Properties predicted by machine learning for possibly hypothetical materials (not simulated directly)

With ML-r²SCAN+rVV10, we obtain for the (1 0 -1) surface of monoclinic Y4Sc2O (P2_1/m) a work function of 3.20 eV.
Calculations on I on Se's site in MgSe2 (Pa-3) with ML-HSE06 (remark: further charges may be stable) yield a transition level above valence band (0/-1) of 1.73 eV.
Calculations on tetragonal MgAl5GeN7 (I-42m) with ML-r²SCAN yield an electronic permittivity of 4.35.
Calculations on tetragonal Na2Sr2Ca2Si5O15 (P4_2) with ML-r²SCAN (remark: without LO-TO splitting) yield a highest zone-center phonon frequency of 1106 cm⁻¹.
Calculations on a N self-interstitial in monoclinic C10H8I2N2Zn (C2/c) with ML-r²SCAN with HSE06 band edges (remark: further charges may be stable) yield a transition level above valence band (+1/0) of 0.69 eV.
With ML-r²SCAN, we obtain for Ge2AtF3 (C2221) a hole mass of 0.84 m_e.
Calculations on Ru migration by the interstitial mechanism in Mn8Ru (I4/mmm) (path: the easiest) with ML-r²SCAN on a learned potential's paths yield a migration barrier of 0.59 eV.
Calculations on a-Nb15.2B10.2Si4.3Al3.3O66.9 with ML-r²SCAN with HSE06's shift (remark: a learned potential made the glass; this method failed a lab check) yield an estimated Tauc gap of 4.42 eV.